Q: What does ML-r2SCAN+rVV10 with HSE06 band edges give for Fm-3m Pt(100) on Fm-3m SrF2(110), fit 2 (remark: this method failed a lab check)?
A: The p-type SBH is 4.6 eV.